Machine-learning estimates, not calculations

Task: estimate the ML-estimated HSE06 result for the Fe_i defect and the V_In defect side by side in bixbyite In2O3 (remark: shallow levels aren't counted).
Answer: energy of the +1/-1 transition above the valence band top 1.69 eV

Task: estimate the estimated HSE06 result for Mo on Ga's site next to Se on O's site in beta-Ga2O3 (remark: shallow levels aren't counted).
Answer: +3/+2 charge-state transition energy above the VBM 1.36 eV

Task: estimate the ML-estimated HSE06 result for lanthanum replacing a silicon atom next to lithium on the silicon site in orthorhombic Si2N2O (remark: shallow levels aren't counted).
Answer: +1/0 level, VBM-referenced 0.93 eV

Task: estimate the ML-predicted HSE06 result for P occupying one Hf site and Zr on the Si sublattice side by side in hafnon (HfSiO4).
Answer: binding energy for all-neutral constituents 0.92 eV

Q: What does ML-estimated HSE06 give for Ag replacing a B atom next to Mg replacing a B atom in cubic BN?
A: The reaction energy gain for Ag_B(0) + Mg_B(-1) → Ag_B–Mg_B(-1) is 0.85 eV.

Q: What does surrogate HSE06 give for W substituting for Zr paired with Ca substituting for Zr at nearest-neighbour distance in monoclinic ZrO2 (remark: shallow levels aren't counted)?
A: The distance of the +2/0 level below the conduction band is 4.33 eV.

Task: estimate the ML-estimated HSE06 result for a niobium atom occupying an aluminum site next to a nitrogen atom at an interstitial site in wurtzite AlN (P63mc).
Answer: binding energy of the neutral pair 3.07 eV

Task: estimate the ML-HSE06 result for Zr_C + V_C complex in the -1 charge state in SiC (F-43m) (3C).
Answer: hopping barrier for long-range diffusion 5.17 eV

Q: What does ML-estimated HSE06 give for the V_O-K_i complex in α-Al2O3 (R-3c)?
A: The binding energy (positive if they attract) (Fermi level at the valence band's top) is -0.25 eV.

Q: What does ML-estimated HSE06 give for the first-neighbour pair formed by interstitial Li and an extra Ni atom between lattice sites in polar orthorhombic HfO2?
A: The fixed-charge binding energy (q = +1) is 0.22 eV.

Q: What does surrogate HSE06 give for the K_Si-C_i pair in α-quartz SiO2?
A: The reaction energy gain for K_Si(0) + C_i(+2) → K_Si–C_i(+2) is 3.6 eV.

Task: estimate the ML-HSE06 result for Cd occupying one Ga site directly beside the O_i defect in wurtzite GaN (P63mc).
Answer: reaction energy gain for Cd_Ga(0) + O_i(+1) → Cd_Ga–O_i(+1) 0.71 eV

Q: What does ML-predicted HSE06 give for the C_i-Mn_i complex in diamond cubic Si (Fd-3m)?
A: The binding energy (positive if they attract) (Fermi level at the conduction band's bottom) is 2.23 eV.

Q: What does ML-predicted HSE06 give for a nearest-neighbor pair of Sn at a Zn site and substitutional N on the O sublattice in wurtzite ZnO?
A: The energy lowering upon pairing, N_O(-1) + Sn_Zn(+2) → N_O–Sn_Zn(+1) is 1.81 eV.

Q: What does ML-estimated r2SCAN give for Mo on interstitial sites [+1] in ZnSe (F-43m) (zinc-blende)?
A: The migration barrier is 1.03 eV.

Q: What does surrogate HSE06 give for Te replacing an O atom paired with interstitial H in rutile GeO2?
A: The binding energy (positive if they attract) (Te_O(0) + H_i(+1) → Te_O–H_i(+1)) is 0.23 eV.

Q: What does surrogate HSE06 give for selenium at an oxygen site next to interstitial iron in cubic Sc2O3 (Ia-3)?
A: The binding energy (positive if they attract) (Se_O(0) + Fe_i(+3) → Se_O–Fe_i(+3)) is 0.54 eV.

Q: What does ML-predicted HSE06 give for a complex of O at a F site and a Mn atom at an interstitial site in α-CaF2?
A: The binding energy (positive if they attract) (O_F(-1) + Mn_i(-1) → O_F–Mn_i(-2)) is -0.14 eV.

Q: What does ML-estimated HSE06 give for substitutional B on the Si site directly beside the Ag-on-Ge substitution in zinc-blende SiGe (an ordered alloy)?
A: The binding energy (positive if they attract) (Ag_Ge(+1) + B_Si(-1) → Ag_Ge–B_Si(0)) is 0.59 eV.

Q: What does ML-estimated HSE06 give for carbon in place of one silicon atom beside barium on the silicon site in beta-Si3N4?
A: The binding energy for all-neutral constituents is 2.15 eV.

Q: What does ML-estimated HSE06 give for Mn migration by the interstitial mechanism in TiO2 (I41/amd) (anatase, charge +4)?
A: The hopping barrier for long-range diffusion is 1.21 eV.

Q: What does ML-predicted r2SCAN give for tungsten migration by the interstitial mechanism in MoS2 (P63/mmc) (bulk 2H, charge 0)?
A: The kinetic barrier to long-range diffusion is 1.38 eV.

Q: What does surrogate HSE06 give for C substituting for Sb as a nearest neighbour of the H interstitial in zinc-blende GaSb (F-43m)?
A: The binding energy (positive if they attract) (between neutral defects) is 2.09 eV.

Task: estimate the ML-predicted HSE06 result for Sn at a site normally held by La in the first coordination shell of a single Mg atom replacing La in hexagonal La2O3 (P-3m1) (remark: shallow levels aren't counted).
Answer: transition level for +2/0 relative to the VBM 0.77 eV

Q: What does ML-estimated HSE06 give for Zn migration by the interstitial mechanism in C (Fd-3m) (diamond-cubic, charge 0)?
A: The migration barrier is 1.71 eV.

Task: estimate the ML-HSE06 result for Ba on Be's site next to F on O's site in wurtzite BeO (P63mc) (remark: shallow levels aren't counted).
Answer: E(+2/+1) − E_VBM 0.67 eV

Task: estimate the estimated HSE06 result for Si on the W sublattice directly beside substitutional Ga on the W site in 2H-WSe2 (P63/mmc).
Answer: pair binding energy (Ga_W(0) + Si_W(0) → Ga_W–Si_W(0)) 0.37 eV